Estimates, from a fitted model

For each compound: ML-estimated work function [eV]; ML-estimated formation enthalpy [eV/atom]; ML-estimated bulk modulus [GPa]; ML-estimated microhardness [GPa]; ML-estimated shear modulus [GPa]
lanthanum strontium boride La0.9Sr0.1B6 = 2.6, -0.53, 170, 26, 130
Sm0.1V0.9 intermetallic = 3.5, 0.01, 130, 4.8, 45
Ni2As7Pd12 = 4.8, -0.42, 150, 3.5, 27
Ag2SnTe3 = 5.0, -0.15, 36, 1.1, 11
calcium lanthanum boride Ca0.51La0.49B6 = 2.8, -0.45, 180, 31, 150
praseodymium cerium bromide Pr0.2Ce1.8Br5 = 3.9, -2.24, 26, 1.2, 12
aluminum indium silver telluride Al0.95In0.05AgTe2 = 5.0, -0.43, 44, 1.8, 17
nickel oxide Ni2O = 4.8, -0.62, 180, 4.5, 56
LaPS3 = 4.7, -1.46, 47, 2.2, 21
HfMg intermetallic = 3.8, -0.01, 66, 1.5, 37
lanthanum praseodymium boride La0.02Pr0.98B5.87 = 3.0, -0.50, 170, 24, 110
copper silicide CuSi = 4.9, -0.04, 120, 6.7, 60
hafnium nickel arsenide Hf3Ni3As4 = 4.2, -0.85, 150, 7.7, 74
B2Te3 = 4.7, 0.06, 23, 3.5, 15
palladium iron oxide PdFeO2 = 4.8, -1.14, 180, 7.2, 70
SrZn2In2N4 = 4.0, -0.33, 110, 7.7, 62
Ba0.4Na0.6 = 2.4, -0.05, 9, 0.42, 4.0
EuCoSn3TeF9 = 4.9, -2.52, 37, 2.5, 16
terbium praseodymium arsenide Tb0.7Pr0.3As = 3.8, -1.64, 80, 4.9, 52
praseodymium magnesium oxide PrMgO2 = 2.8, -3.09, 130, 9, 79
praseodymium strontium boride Pr0.4Sr0.6B6 = 2.6, -0.44, 160, 29, 140
lanthanum titanium germanide La12TiGe10 = 3.2, -0.92, 62, 3.8, 32
Te5H7Se4F = 4.9, -0.17, 18, 0.9, 8
Bi1.6Sb0.4Te1.85Se1.15 = 5.1, -0.20, 43, 0.9, 20
rubidium bismuth chloride RbBi2Cl7 = 4.9, -1.30, 20, 0.51, 8
Na3Ta4AgC4Se4 = 3.1, -0.67, 100, 5.0, 51
Se2NCl5 = 5.3, -0.20, 10, 0.76, 5.3
K2B29 = 3.4, -0.12, 160, 32, 140
CsRu2Mg2 intermetallic = 2.1, 0.09, 29, 2.5, 14
GeP2S6 = 5.3, -0.33, 14, 1.4, 9
C6Cl2H16P2Te = 4.9, -0.12, 10, 1.2, 5.2
barium cobalt arsenide BaCo5As3 = 3.0, -0.41, 110, 6.6, 51